KLiSi17C17 (space group I41/acd) was studied in ML-r2SCAN, where its effective mass (holes) equals 1.29 m_0.
PbSn2Cl6 (space group P21/c) was studied in ML-r2SCAN+rVV10, where its effective mass (holes) equals 2.13 m_0.
Within ML-r2SCAN+rVV10, AuBaInS3 (space group No. 63) is found to have an effective mass (holes) of 0.89 m_0.
Ba3F14FeK3Na2 (space group No. 221) was studied in ML-r2SCAN+U, where its effective mass (holes) equals 12.9 m_0.
Ba3CoO9Sn2 (space group No. 164) was studied in ML-r2SCAN+rVV10, averaged at 300 K, where its avg. mh* equals 2.45 m_0.
F9I6In4RaV4 (space group No. 156) was studied in ML-r2SCAN+U, where its effective mass (holes) equals 6.2 m_0.
Within ML-r2SCAN, InLaS3Zn (space group No. 62) is found to have an effective mass (holes) of 0.89 m_0.
Within ML-r2SCAN+U, Br9Cs3Np2 (space group No. 167) is found to have an effective mass (holes) of 13.7 m_0.